Estimated by a model fitted to DFT

Crystal	Theory	Remark	Work of separation [J/m²]
CoPt(101) on a Mo5Ge3(110) substrate	estimated r2SCAN+rVV10	-	3.75
R-3c Ni3C(11-23) on Fm-3m HfN(100)	estimated r2SCAN+rVV10	-	3.19
Nb2GaC(0001) on a Tb(10-11) substrate	estimated r2SCAN+rVV10	-	3.07
NbPd3(112) on a LaGaO3(110) substrate	estimated r2SCAN+rVV10	this method failed a lab check: work of separation	2.02